Task: estimate the ML-r²SCAN result for the interface between crystalline Ir3Tc and a-ZrO2 (remark: a learned potential made the glass).
Answer: unrelaxed work of separation 1.87 J/m²

Task: estimate the ML-r²SCAN result for a neutral Au vacancy in GdAuSi2 [#63] (under gold-rich conditions).
Answer: defect formation energy 1.18 eV